# Approximate values from a learned model for possibly hypothetical materials (not calculations)

compound	method	remark	electron barrier from the first layer into the second [eV]
interface of AlSb with InₓGa₁₋ₓAs (x = 0.5625), (001) orientation, at the in-plane lattice constant of InP	ML-HSE06 + SOC	this method failed a lab check	-0.88